- C₁₀H₁₀MnN₈O₆ [P1̄]: ML-r2SCAN+rVV10 me* 7 m0
- C14H18Te4O4Se2 [I4cm]: ML-r2SCAN+rVV10 me* 1.9 m0
- Cd₅P₄Rb₂ [Cmcm]: ML-r2SCAN me* 0.11 m0
- In₂MgS₆Sr₂ [C2/m]: ML-r2SCAN me* 0.5 m0
- AcBi₂Cl₁₀Fr₃Te [P1̄]: ML-r2SCAN+rVV10 me* 0.8 m0
- La₁₇O₃₆RuSc₆ [P1]: ML-r2SCAN me* 22 m0
- Fr2LiAs [Cmcm]: ML-r2SCAN+rVV10 me* 0.17 m0
- Ag₂AsBiRb₄ [Amm2]: ML-r2SCAN+rVV10 me* 0.3 m0
- Bi₆Cl₅Ho₃K₂O₂₀ [P1̄]: ML-r2SCAN me* 1.0 m0
- O₁₃Pd₃Sr₄Zn₃ [P2₁]: ML-r2SCAN me* 3 m0
- Mg4CrVTe2O12 [P1]: ML-r2SCAN me* 5 m0
- F₆NiRb₂ [Fm3̄m]: ML-r2SCAN+U+rVV10 me* 5 m0
- Ca₁₂H₄O₂₀Si₃ [P4̄2₁c]: ML-r2SCAN me* 0.6 m0
- NaPrSnSe3 [P-1]: ML-r2SCAN+rVV10 me* 0.5 m0
- C₁₄H₁₅N₃O₄Ge [P1̄]: ML-r2SCAN+rVV10 me* 7 m0
- Al₁₇N₃O₂₁ [Cm]: ML-r2SCAN+rVV10 me* 0.4 m0
- F₁₀HfO₃WZn₃ [C2/m]: ML-r2SCAN me* 7 m0
- AcN₆Ta₃ [Ibam]: ML-r2SCAN me* 0.6 m0
- Ba₂BiInTe₅ [I4mm]: ML-r2SCAN+rVV10 me* 0.23 m0
- K₃NaO₇V₂ [P1]: ML-r2SCAN me* 13 m0
- Nd2O2S [P-3m1]: ML-r2SCAN me* 0.7 m0
- AgF₃Ge [P31m]: ML-r2SCAN me* 0.9 m0
- Pb₃S₈V₂ [P2₁2₁2₁]: ML-r2SCAN me* 4 m0
- CrCuF₆ [P1̄]: ML-r2SCAN+U me* 6 m0